Machine-learning estimates, not calculations

- film of VTc(111) [Pm-3m] on TlCl(110) [Pm-3m]: estimated r²SCAN+rVV10 (remark: this method failed a lab check: work of separation) interfacial work of separation 1.55 J m-2
- film of RbO(011) [Immm] on InGaSb2(100) [P-4m2] [zincblende (110)]: estimated r²SCAN+rVV10 interfacial work of separation 0.3 J m-2